Predictions of a model fitted to DFT for possibly hypothetical materials.

Crystal, Space group, System, Functional, Remark, Result
Zr9Ta3Si4B21Mo4Ir7, Cmcm, -, ML-r2SCAN, -, shear modulus 170 GPa
rhombohedral rubidium indium iridium oxide Rb₃In₃IrO₈, #166, -, ML-r2SCAN, -, formation energy -1.58 eV/atom
orthorhombic Mn-Ru-Os-Sn compound MnRuOsSn, #65, -, ML-r2SCAN, -, predicted band gap 0.00 eV
tetragonal LuO₄Se, #141, -, ML-r²SCAN+U, -, hole mass 4.1 m_e
"platinum(111) (Fm-3m) on indium phosphide (100) (F-43m), coincidence cell 2", -, -, ML-r²SCAN+rVV10, this method failed a lab check, work of separation 3.19 J/m²
Si₁₋ₓGeₓ (x = 0.28125)/Si₁₋ₓGeₓ (x = 0.25) heterojunction (substrate: Ge(110)), -, -, ML-HSE06 + SOC, this method failed a lab check, electron barrier from the first layer into the second -0.02 eV
"arsenic telluride (001) (C2/m) on magnesium tetraboride (001) (Pnma), coincidence cell 2", -, -, ML-r²SCAN+rVV10, this method failed a lab check, work of separation 1.52 J/m²
magnesium stannide (111) (Fm-3m)/calcium stannate (010) (Pnma) junction, -, -, ML-r²SCAN+rVV10 with HSE06 band edges, -, valence offset (film less substrate) 3.99 eV
orthorhombic gadolinium manganese telluride Gd₇Mn₂Te₂, #44, -, ML-r²SCAN+rVV10, -, shear modulus 27.5 GPa
indium(001) (I4/mmm) on Nb₃Si₂(100) (P4/mbm), -, -, ML-r²SCAN+rVV10, this method failed a lab check, work of separation 2.53 J/m²
scandium trialuminide (100) (Pm-3m) on a boron carbide (010) (Cm) substrate, -, -, ML-r²SCAN+rVV10 with HSE06 band edges, this method failed a lab check, electron barrier 2.04 eV
monoclinic strontium magnesium tungsten oxide Sr₂MgWO₆, #14, "Mg/Sr site exchange, charge: 0", ML-r2SCAN, -, energy to exchange two nearby atoms 3.30 eV